Learned estimates of DFT results for materials that may not exist (not first-principles results).

At the ML-DFT-HSE06 level, a-Ti₀.₅₂Si₀.₃₉Sr₀.₀₉O₁.₉₁ (remark: a learned potential made the glass) shows a predicted bandgap with tail states of 4.36 eV. According to ML-DFT-r2SCAN, NbZn2Ga2Ge [P4/nmm] has a plasma energy of 4.92 eV. According to ML-DFT-r2SCAN, In₂Mg₂Te₅ [P3̄m1] has an electron effective mass of 0.142 mₑ. At the ML model of a dielectric-dependent hybrid + SOC level, the interface of KNb₀.₇₅Ta₀.₂₅O₃ with PbTi₀.₅Sn₀.₅O₃ (substrate: PbHfO₃(001)) (remark: this method failed a lab check) shows a valence band step from the second layer to the first layer of -0.43 eV. At the ML-r2SCAN with HSE06 band edges level, a LaNi₃/Si(100) Schottky contact (remark: this method failed a lab check) shows an electron barrier height of 0.30 eV. At the ML-DFT-r2SCAN level, Cr3BiSb2Te2P [P2/m] shows an elastic shear modulus of 40.0 GPa. At the ML-DFT-r2SCAN level, W₂MoNi₄AlN₄ [I4/mmm] shows a plasma energy of 3.41 eV. According to ML-r2SCAN+rVV10 with HSE06 band edges, P21/c SrBiO3(011) on Pmn21 Cu2HgSiS4(110) has a valence band step from the substrate to the film of -0.07 eV.